* monoclinic Sc<sub>2</sub>MoO<sub>6</sub> [#13]: ML-r2SCAN meta-GGA widest phonon gap 16 cm-1
* hexagonal Sr<sub>2</sub>Au<sub>3</sub>Al<sub>6</sub> [#189]: ML-r2SCAN meta-GGA lowest plasmon 12.7 eV
* Ta4Cr3Ir [P4/mmm]: ML-r2SCAN meta-GGA universal anisotropy index 0.257
* NaSiAsTe [P-1]: ML-r2SCAN meta-GGA magnetic moment 0.000 μB per atom
* trigonal ordered HgSe<sub>0.2</sub>S<sub>0.8</sub> [#156]: ML-r2SCAN+rVV10 hydrostatic bulk modulus 58 GPa
* tetragonal Li<sub>6</sub>MoN<sub>4</sub> [#137]: ML-HSE06 hybrid DFT refractive index 2.14
* orthorhombic Sr<sub>2</sub>ScGaO<sub>5</sub> [#74]: ML-r2SCAN meta-GGA total infrared intensity 6997 km/mol
* monoclinic RhSnF<sub>5</sub> [#15]: ML-r2SCAN meta-GGA electron density of states mass 3.5 m_e
* monoclinic HgHfO(PO<sub>4</sub>) [#15], for T = 300 K: ML-r2SCAN meta-GGA lattice thermal conductivity (c) 2.03 W/(m K)
* triclinic CaLa<sub>4</sub>Y<sub>4</sub> [#2]: ML-r2SCAN meta-GGA interband ε2 (1 eV) 39.3
* R-3m KHoS2(0001) on Pm-3m SrZrO3(100): ML-r2SCAN+rVV10 shortest distance across 2.73 Å
* tetragonal RhPtCuAl [#123]: ML-r2SCAN meta-GGA transverse sound speed 2.62 km/s